These calculated values have been blurred a little, so none is exact

According to approximate HSE06, a single Al atom replacing Ga and the Ga vacancy on neighbouring sites in crystalline InGaZnO4, with Ga and Zn ordered in rows (remark: Al_Ga–v_Ga can rearrange into a lower defect; v_Ga can rearrange into a lower defect) has a binding energy for Al_Ga(0) + v_Ga(-3) → Al_Ga–v_Ga(-3) of -0.01 eV.
At the approximate HSE06 level, interstitial H with the Y-on-Hf substitution as its nearest neighbour in polar orthorhombic HfO2 shows a binding energy (positive if they attract) (Y_Hf(0) + H_i(+1) → Y_Hf–H_i(+1)) of -0.02 eV.
At the approximate HSE06 level, the In_Ga-Mg_Ga complex in beta-Ga2O3 (C2/m) shows a ε(0/-1) − E_V of 0.82 eV.
At the approximate HSE06 level, F substituting for O with Cl at a site normally held by O as its nearest neighbour in monoclinic ZrO2 (remark: the host may rearrange around Cl_O(+3)) shows a complex binding energy for total charge +4 of -0.72 eV.
According to approximate HSE06, Al on Zr's site next to Ga on Hf's site in Hf0.5Zr0.5O2 in hafnia's polar orthorhombic form, with Hf and Zr in alternate (001) planes (remark: the host may rearrange around Al_Zr–Ga_Hf(+1); the host may rearrange around Ga_Hf(+1)) has a binding energy for Al_Zr(0) + Ga_Hf(+1) → Al_Zr–Ga_Hf(+1) of 1.92 eV.
According to approximate HSE06, B substituting for Si with Al occupying one Si site as its nearest neighbour in β-Si3N4 has a binding energy at E_F = mid-gap of -0.94 eV.
At the approximate HSE06 level, the O_C-O_C pair in 4H-SiC shows an energy released by the reaction O_C(0) + O_C(0) + e⁻ → O_C–O_C(-1) of 1 eV.
At the approximate HSE06 level, the Cd_Ga-S_P complex in 3C-GaP shows a reaction energy gain for Cd_Ga(-1) + S_P(+1) → Cd_Ga–S_P(0) of 0.83 eV.
At the approximate HSE06 level, substitutional Ge on the C sublattice paired with a vacancy on the C site in C (Fd-3m) shows a binding energy (positive if they attract) (Ge_C(0) + v_C(+1) → Ge_C–v_C(+1)) of 5.44 eV.
At the approximate r2SCAN level, the +1 state of Al interstitial in Y2O3 (bixbyite) shows a long-range migration barrier (in all three dimensions) of 0.95 eV.